Learned estimates of DFT results (not simulated directly).

| formula | symmetry | theory | r²SCAN orientation-averaged coefficient of linear thermal expansion at 300 K [ppm/K] |
|---|---|---|---|
| Sc₂CdCo | Cmcm, No. 63 | ML-r²SCAN, quasi-harmonic to first order | 12.6 |